Surrogate-model predictions for materials that may not exist (not calculations):

Within ML-r2SCAN+rVV10 with HSE06 band edges, the trigonal La₂O₃(0001)/rhombohedral KTbS₂(101̄4) interface (remark: 4f levels left out) is found to have an Ev(La₂O₃) - Ev(KTbS₂) of -1.28 eV.
amorphous Ge35Te65 was studied in ML-r2SCAN+rVV10 (remark: a learned potential made the glass), where its dens. equals 5.43 g cm⁻³.
Al₅La₃S₁₂ [C2/c] (temperature: 300) was studied in ML-r2SCAN+rVV10, where its r2SCAN-BTE orientationally averaged lattice thermal conductivity at 300 K in the isotopically pure limit equals 1.99 W m-1 K-1.
Within ML-hybrid DFT (HSE06), Re₂CrCa₂O₁₂ [P2₁2₁2₁] is found to have a predicted E_gap of 4.21 eV.